Properties predicted by machine learning for real and hypothetical materials

crystal	space group	system	method	remark	result
amorphous scandium tantalum silicon titanium oxynitride (Ta/(Sc+Ta+Si+Ti) = 0.25, Si/(Sc+Ta+Si+Ti) = 0.21, Ti/(Sc+Ta+Si+Ti) = 0.08, N/(N+O) = 0.25)	-	-	ML-r2SCAN	a learned potential made the glass	formation energy -2.7 eV/atom
Na2Ce2S5	Cmcm	(101) surface	ML-r2SCAN+rVV10	-	E_vac − E_VBM 5.5 eV
(011̄2)-oriented rhombohedral BiErO₃ surface	R3c	-	ML-r2SCAN+rVV10	-	surface energy per unit area 1.0 J m-2
bcc Cr (111)/cubic Rb₂SnCl₆ (111) contact	-	-	ML-r2SCAN+rVV10 with HSE06 band edges	this method failed a lab check	φBn -0.1 eV
interface of La₀.₅Y₀.₅Ga₀.₂₅Sc₀.₇₅O₃ with PbTiO₃ grown on PrScO₃(001)	-	-	an ML model of a dielectric-dependent hybrid+SOC	this method failed a lab check	conduction-band edge of the second layer above that of the first layer -2.9 eV
Mg3Np2O8(TeO3)	C2/m	(001) surface, from the bulk band edges	ML-r2SCAN+U	-	E_vac − E_VBM 6.7 eV
NaK(ClO4)2	R-3m	-	ML-r2SCAN	-	effective mass of holes 8 mₑ
Ti (0001) coating on Y₂O₃ (110)	-	-	ML-r2SCAN+rVV10 with HSE06 band edges	-	φBn 1.2 eV